A fitted model's guesses for materials that may not exist (not simulated directly).

[ML-r²SCAN+rVV10 with HSE06 band edges] 1L ZrSe2/TiTe2 (remark: this method failed a lab check): electron barrier = 0.26 eV